Rough figures, taken from calculations and perturbed at random

Q: What does approximate HSE06 give for Y on the Hf sublattice adjacent to a single Sr atom replacing Hf in m-HfO2 (remark: the host may rearrange around Sr_Hf–Y_Hf(0); the host may rearrange around Sr_Hf–Y_Hf(-1))?
A: The transition level for 0/-1 relative to the VBM is 0.57 eV.

Q: What does approximate HSE06 give for a B atom occupying a Si site next to Zr replacing a Si atom in alpha-quartz SiO2 (P3221)?
A: The transition level above valence band (0/-1) is 1.7 eV.

Q: What does approximate HSE06 give for Cl substituting for C paired with C on the Si sublattice at nearest-neighbour distance in 4H-SiC (P63mc) (remark: C_Si–Cl_C can rearrange into a lower defect)?
A: The transition level above valence band (+2/+1) is 2.65 eV.